NbPTe$_{3}$Se in P1 by ML-hybrid DFT (HSE06) => predicted E$_{g}$ 0.35 eV
Ta2Ru3Fe2 in R3m by ML-GW (G₀W₀@r²SCAN) => predicted E$_{g}$ 0.12 eV
Zr$_{8}$C$_{2}$N in C2/m by ML-hybrid DFT (HSE06) => predicted E$_{g}$ 0.00 eV
Fr$_{6}$H$_{2}$Br$_{3}$Cl in C2/m by ML-hybrid DFT (HSE06) => predicted E$_{g}$ 3.88 eV